Rough figures, taken from calculations and perturbed at random

zinc-blende ZnTe, Cl_Te bound to a nearest-neighbour Te vacancy carrying total charge +3; approximate HSE06 (remark: The guest and the vacancy have formal charges of one sign, so they may repel, and be kept together only by the definition; The lowest form's or the saddle's largest moves, in the smaller cell and then in HSE06, add up to over 0.8 Å, so HSE06's value is less sure); hopping barrier for long-range diffusion (in all three dimensions): 1.49 eV
Si2N2O, Zr_i in charge state +2, orthorhombic, unpaired electrons: 2; approximate r2SCAN; energy barrier for diffusion (excluding formation) (along [0 0 1]): 1.42 eV
rock-salt TiC, vacancy-assisted Nb on Ti sites (with V_Ti); approximate r2SCAN (remark: The search reached its limit of time before it had tried every likely hop, so a lower path is likelier than usual; The C atoms round a vacancy of Ti can bond to each other in many ways, of which a search meets only some); hopping barrier for long-range diffusion (in all three dimensions): 6.69 eV
rutile SnO2, Sr substituting Sn and migrating via a Sn vacancy, q = -6; approximate r2SCAN (remark: The guest and the vacancy have formal charges of one sign, so they may repel, and be kept together only by the definition); rate-limiting migration barrier (in all three dimensions): 2.75 eV